Surrogate-model predictions

Formula & Symmetry & Case & Functional & Result \\
\hline
HfO2 & Pca21 & (Mn_{i} + C_{i}) complex & surrogate HSE & E_bind (C_{i}^{••••} + Mn_{i}^{••••} → (C_{i}–Mn_{i})^{••••••••}, > 0 is attractive) -2.26 eV \\
ordered Hf0.5Zr0.5O2 & Pc & (Mn_{Hf} + Ca_{Hf}) complex, ordered alloy & ML-predicted HSE & E_bind (Ca_{Hf}′′ + Mn_{Hf}′ → (Ca_{Hf}–Mn_{Hf})′′′, > 0 is attractive) -0.12 eV \\
SiC & F-43m & Mo migration by the interstitial mechanism, 3C, charge +2 & ML-HSE & migration barrier 2.63 eV \\
wurtzite AlN & P63mc & Ca on Al's site next to Mn on Al's site & estimated HSE & E_bind (Ca_{Al}′ + Mn_{Al}^{•} → (Ca_{Al}–Mn_{Al})^{×}, > 0 is attractive) 0.84 eV \\
ZrSiO4 & I41/amd & Sc on Si's site next to Y on Zr's site & ML-estimated HSE & E_bind (Sc_{Si}^{•} + Y_{Zr}^{×} → (Sc_{Si}–Y_{Zr})^{•}, > 0 is attractive) 0.44 eV \\
zincblende ZnS & - & Ga_{i} migration, singly positive & ML-estimated r²SCAN & migration barrier 0.94 eV \\
beta-Si3N4 & P63/m & Sn on Si's site next to a vacancy of Si & ML-estimated HSE & E_bind (Sn_{Si}^{×} + Va_{Si}′ → (Sn_{Si}–Va_{Si})′, > 0 is attractive) 0.82 eV \\
monoclinic ZrO2 & - & (Sn_{Zr} + C_{O}) complex & surrogate HSE & E_bind (C_{O}^{••••} + Sn_{Zr}^{×} → (C_{O}–Sn_{Zr})^{••••}, > 0 is attractive) 1.09 eV \\
rocksalt MgO & - & (Mn_{i} + Zn_{Mg}) complex & estimated HSE & E_bind (Zn_{Mg}^{×} + Mn_{i}^{••} → (Zn_{Mg}–Mn_{i})^{••}, > 0 is attractive) 0.49 eV \\
α-Al2O3 & R-3c & (O_{i} + Sn_{Al}) complex & surrogate HSE & E_bind (Sn_{Al}′ + O_{i}′′ → (Sn_{Al}–O_{i})′′′, > 0 is attractive) 0.12 eV \\
rutile SnO2 & P42/mnm & (In_{Sn} + Ge_{Sn}) complex & ML-estimated HSE & E_bind (neutral pair from neutral constituents, > 0 is attractive) 0.4 eV \\
beta-Ga2O3 & C2/m & Li on Ga's site next to interstitial Ni & estimated HSE & E_bind (Li_{Ga}′′ + Ni_{i}^{••} → (Li_{Ga}–Ni_{i})^{×}, > 0 is attractive) 2.9 eV \\